Task: estimate the ML-r2SCAN+rVV10 with HSE06 band edges result for I41/amd SrCu2O2(100) on C2/m Al2O3(100).
Answer: valence band offset (film relative to the substrate) 2.33 eV

Q: What does ML-r2SCAN+rVV10 with HSE06 band edges give for Fm-3m CaS(100) on P-4m2 InGaAs2(001) [zincblende (100)]?
A: The valence band offset (film relative to the substrate) is -2.01 eV.

Q: What does ML-r2SCAN+rVV10 with HSE06 band edges give for P4/nmm SnO(001) on Fm-3m BaS(100)?
A: The valence band offset (film relative to the substrate) is 0.93 eV.

Task: estimate the ML-r2SCAN+rVV10 with HSE06 band edges result for R-3m LaCuO2(01-12) on P63/mmc BN(0001).
Answer: valence band offset (film relative to the substrate) 1.41 eV

Task: estimate the ML-r2SCAN+rVV10 with HSE06 band edges result for Fm-3m NaCl(100) on Pm-3m BaSnO3(100).
Answer: valence band offset (film relative to the substrate) -0.43 eV

Q: What does ML-r2SCAN+rVV10 with HSE06 band edges give for tetragonal ZnF2(100) on a tetragonal CuAlS2(110) substrate?
A: The valence band offset (film relative to the substrate) is -4.13 eV.

Task: estimate the ML-r2SCAN+rVV10 with HSE06 band edges result for orthorhombic Tl2BeF4(100) on a tetragonal CuBSe2(101) substrate.
Answer: valence band offset (film relative to the substrate) -2.57 eV

Task: estimate the ML-r2SCAN+rVV10 with HSE06 band edges result for cubic BP(110) on a tetragonal SnO2(100) substrate.
Answer: valence band offset (film relative to the substrate) 2.74 eV

Task: estimate the ML-r2SCAN+rVV10 with HSE06 band edges result for P63/mmc Na3As(0001) on Pnnm OsSb2(010).
Answer: valence band offset (film relative to the substrate) 0.24 eV

Task: estimate the ML-r2SCAN+rVV10 with HSE06 band edges result for chalcopyrite AgGaTe2(103) on a tetragonal AlInAs2(100) [zincblende (110)] substrate.
Answer: valence band offset (film relative to the substrate) 0.20 eV

Q: What does ML-r2SCAN+rVV10 with HSE06 band edges give for tetragonal CuInSe2(101) on a trigonal ZrSe2(0001) substrate?
A: The valence band offset (film relative to the substrate) is 0.06 eV.

Task: estimate the ML-r2SCAN+rVV10 with HSE06 band edges result for R-3m NaInS2(10-11) on P-3m1 SrMg2N2(0001), fit 2.
Answer: valence band offset (film relative to the substrate) -1.69 eV